Estimates, from a fitted model

Each compound, then its ML-estimated energy gap [eV]
Cs0.91Rb0.09SbS2, 2.37
Cs2.99Rb0.01In2F9, 7.19
Na3Zn0.8B5Co0.2O10, 3.02
CrAsSe3, 0.78
C0.95Si0.05, 4.38
CsHo9(Zn2Se9)2, 1.94
Ba0.97Sr0.03Se, 3.50
Sc1.9Y0.1P3N7, 3.75
Tm4Mo2H6Se3O21, 3.67
Ag2MoI6, 1.28
BaZr0.75Ti0.25N2, 1.79
Dy3HfNa3Si3S14, 2.90
Bi0.95In0.05I3, 1.78
AlTlTe2, 1.27
Na3YCl5.95Br0.05, 6.35
Rb2CdTe2O6, 3.99
Cs0.92Rb0.08SnP, 1.03
Ca3S4, 2.73
KSn2N3O12, 3.97
CdGa2SiS6, 3.42
Ce0.39Tb0.61O1.8, 3.01
Rb2SeI6, 1.27
Ag3NbO2.73Se1.27, 1.99
Dy3Zr4In2As6N17, 2.27
Cs2AgBi0.6Sb0.4Br6, 2.15
Rb2CuIr4O10 (#11), 0.39
AgCr0.98Ce0.02S2, 1.06
InBiS3, 1.39
BiTeF, 0.70
Rb1.98Cs0.02TiCu2S4, 2.21
Mg0.27Zn0.73WO4, 3.87
PdMnO3, 0.96